Estimates from a network trained on simulations for possibly hypothetical materials (not calculations).

compound, symmetry, case, method, remark, result
LiAlGeS4, I-4, "neutral S vacancy, S-rich", ML-DFT-r2SCAN, -, E_form 2.31 eV
Ti3Ni2, Pmmm, (012) surface, ML-DFT-r2SCAN, -, r²SCAN adsorption energy of O -3.41 eV
Al1 Nb1 Ti4, P-6m2, -, ML-DFT-r2SCAN, -, unscreened plasma frequency 2.54 eV
amorphous As40Sb21Te39, -, -, ML-r2SCAN+rVV10, a learned potential made the glass, density 5.57 g/cm³
ScNbO4 (scandium niobate), Pnc2, "Pr incorporated on the Sc sublattice (Pr_{Sc}), defect formation energy minimized over growth conditions", ML-r2SCAN with HSE06 band edges, further charges may be stable, defect formation enthalpy with the Fermi energy at midgap 1.18 eV
Nd3SbO7, Cmcm, -, ML-DFT-HSE06, 4f levels left out, predicted Eg 4.61 eV
CaTi2Ir9, P4/mmm, -, ML-DFT-r2SCAN, -, predicted Eg 0.00 eV
monolayer GaSe on TiN(100), -, -, ML-r2SCAN+rVV10 with HSE06 band edges, this method failed a lab check, n-type Schottky barrier height 0.26 eV
Cu4 Li1 Nb2 Ni1, Cmcm, -, ML-DFT-r2SCAN, -, predicted Eg 0.00 eV
In0.25Ga0.75As0.5P0.5/Pt on In0.25Al0.75P(001), -, -, ML-HSE06 + SOC, this method failed a lab check, valence band offset (In0.25Ga0.75As0.5P0.5 relative to Pt) 0.19 eV
PtAl2 on Ga2AsSb(110), -, -, ML-r2SCAN with HSE06 band edges, this method failed a lab check, n-type Schottky barrier height 0.15 eV
amorphous Hf0.46P0.33Al0.13B0.08O2.06, -, -, ML-r2SCAN with HSE06's shift, a learned potential made the glass; this method failed a lab check, predicted Tauc optical gap 6.12 eV
HfZnPN, R-3m, -, ML-DFT-r2SCAN, -, "directionally averaged lattice thermal conductivity κl at 300 K for a monoisotopic composition (Peierls–Boltzmann equation, r2SCAN) 7.0 W m⁻¹ K⁻¹"
"GaSb0.25As0.75–Al0.625Ga0.375As0.5625Sb0.4375 heterointerface, coherently strained to (001)-oriented InP", -, -, ML-HSE06 + SOC, this method failed a lab check, conduction band offset (Al0.625Ga0.375As0.5625Sb0.4375 relative to GaAs0.75Sb0.25) 0.70 eV
InN/GaN on Al0.75Ga0.25N(0001), -, -, ML-HSE06 + SOC, this method failed a lab check, conduction band offset (GaN relative to InN) 1.39 eV
Al1 Ge3 Zr2, Amm2, -, ML-DFT-r2SCAN, -, modulus of rigidity 83 GPa